{"compound": "(21-30)-oriented ScCaSbSe surface", "space_group": "P6_3mc", "method": "ML-r²SCAN+rVV10", "E_surf [J/m²]": 0.86}
{"compound": "InLi5O4", "space_group": "Pbca", "method": "ML-r²SCAN+U", "hole effective mass mp* [m0]": 5.2}
{"compound": "CdTe/HgxCd1−xTe (x = 0.125) interface on CdTe(001)", "method": "ML-HSE06 + spin-orbit coupling", "remark": "this method failed a lab check", "valence band offset (first layer relative to the second layer) [eV]": -0.07}
{"compound": "ordered Cd0.8Zn0.2Te", "space_group": "R3m", "system": "Te-on-Cd antisite defect, in the growth that favours it most", "method": "ML-r²SCAN with HSE06 band edges", "remark": "further charges may be stable", "E_form (EF at midgap) [eV]": 1.41}
{"compound": "TbTlTe4", "space_group": "P4/nbm", "method": "ML-r²SCAN+rVV10", "isotopically pure average lattice thermal conductivity at 300 K (r2SCAN, BTE) [W/m·K]": 0.69}
{"compound": "Rh(111) coating on Mn5Si3-structured Ti5Si3(10−10)", "method": "ML-r²SCAN+rVV10", "remark": "this method failed a lab check", "reversible work per unit area to separate the interface into two free surfaces [J/m²]": 5.35}
{"compound": "Al3CuSc2", "space_group": "Cm", "method": "ML-r2SCAN", "ωp [eV]": 3.70}
{"compound": "SnZn6Se8", "space_group": "I4_1md", "method": "ML-r²SCAN+rVV10", "shear modulus μ [GPa]": 23.4}